Estimates for ideal, clean interfaces

Pnma CuSbS2(001) on Pnnm OsAs2(010); ML-r2SCAN+rVV10; work of separation: 0.88 J m⁻²
NbGa3(112)/PtS(112) stack; ML-r2SCAN+rVV10 (remark: this method failed a lab check: work of separation); work of separation: 2.14 J m⁻²
Pb(111) on TiSi-ended Ti5Si3(0001) (Mn5Si3 structure); ML-r2SCAN+rVV10 (remark: this method has passed no lab check, and failed one on pairs that react); work of separation: 1.43 J m⁻²
PtS(101)/BaO(100) stack; ML-r2SCAN+rVV10; work of separation: 0.51 J m⁻²
P42/mnm RuO2(100) on P-62m Pt2Ge(10-10); ML-r2SCAN+rVV10; work of separation: 1.7 J m⁻²
Ti2AlN(10-10)/BaMoO3(100) stack; ML-r2SCAN+rVV10; work of separation: 1.95 J m⁻²
Nb(110)/MgB2(10−11) (aluminium diboride type) stack; ML-r2SCAN+rVV10 (remark: this method has passed no lab check, and failed one on pairs that react); work of separation: 3.74 J m⁻²
NiGe(101)/WSi2(101) stack; ML-r2SCAN+rVV10; work of separation: 3.13 J m⁻²
Pnma Ni3B(011) on Pm-3m TlCl(100); ML-r2SCAN+rVV10 (remark: this method failed a lab check: work of separation); work of separation: 1.03 J m⁻²
AuSn(10-11)/BaTiF6(11-20) stack; ML-r2SCAN+rVV10 (remark: this method failed a lab check: work of separation); work of separation: 0.32 J m⁻²
ZrNi3(0001)/Ag(111) stack; ML-r2SCAN+rVV10; work of separation: 2.85 J m⁻²
Au(110)/Na(111) stack; ML-r2SCAN+rVV10; work of separation: 1.88 J m⁻²
SrTa2O6(001)/YScO3(100) stack; ML-r2SCAN+rVV10; work of separation: 1.73 J m⁻²
NbSi2(0001)/SnO2(100) stack; ML-r2SCAN+rVV10 (remark: this method failed a lab check: work of separation); work of separation: 2.21 J m⁻²
Co2FeSi(111)/Tb(10-11) stack; ML-r2SCAN+rVV10; work of separation: 3.78 J m⁻²
Hf3AlN(001)/Pd3B(010) stack; ML-r2SCAN+rVV10; work of separation: 3.92 J m⁻²
LiPb(10-11)/LaNi2(110) stack; ML-r2SCAN+rVV10; work of separation: 1.82 J m⁻²
P21/m NbSe3(10-1) on Fm-3m Li2S(111); ML-r2SCAN+rVV10 (remark: this method failed a lab check: work of separation); work of separation: 0.28 J m⁻²
GdGaO3(100)/Zn2PN3(100) stack; ML-r2SCAN+rVV10; work of separation: 1.22 J m⁻²
Gd2BiO2(001)/MoP(0001) stack; ML-r2SCAN+rVV10; work of separation: 3.34 J m⁻²
Cu3TaS4(110)/BaAu2P4(001) stack; ML-r2SCAN+rVV10; work of separation: 0.89 J m⁻²
ThN(100)/AlAs(100) stack; ML-r2SCAN+rVV10 (remark: this method failed a lab check: work of separation); work of separation: 1.86 J m⁻²
P63mc CdBr2(0001) on P4/nmm BaHI(001); ML-r2SCAN+rVV10; work of separation: 0.18 J m⁻²
cubic SrZrO3(100)/Ba2PbO4(001) stack; ML-r2SCAN+rVV10; work of separation: 2.57 J m⁻²